Calculated results with some random noise added

When the nearest-neighbour configuration of one Ga atom in place of a host Hf atom and the Sc-on-Hf substitution in Hf0.5Zr0.5O2 in hafnia's polar orthorhombic form, with Hf and Zr in alternate (001) planes is calculated with approximate HSE06 (remark: the host may rearrange around Ga_Hf–Sc_Hf(+1); a lower state of Ga_Hf–Sc_Hf(+1) may be missing; the host may rearrange around Ga_Hf–Sc_Hf(0)), the +1/0 ionization level above the VBM is 0.48 eV. We ran approximate HSE06 on C in place of one Al atom paired with interstitial H in sapphire (Al2O3) (remark: C_Al–H_i(-2) has rearranged away from the named sites) and found that its transition level for 0/-2 relative to the VBM is 5.33 eV. We ran approximate HSE06 on the Al_Zr-N_O complex in monoclinic ZrO2 (space group P21/c) (remark: the host may rearrange around Al_Zr–N_O(0)) and found that its location of ε(+2/0) above the valence band edge is 2.69 eV. We ran approximate HSE06 on N on O's site next to N on O's site in rhombohedral perovskite LaAlO3 and found that its transition level above valence band (0/-2) is 3.13 eV. We ran approximate HSE06 on Ge on Si's site next to Zn on Si's site in diamond cubic Si (space group Fd-3m) and found that its thermodynamic charge transition level (-1/-2) from the valence band is 0.51 eV. We ran approximate HSE06 on Sc on Hf's site next to Y on Hf's site in monoclinic HfO2 (space group P21/c) (remark: the host may rearrange around Sc_Hf–Y_Hf(+1)) and found that its thermodynamic charge transition level (+1/0) from the valence band is 0.33 eV.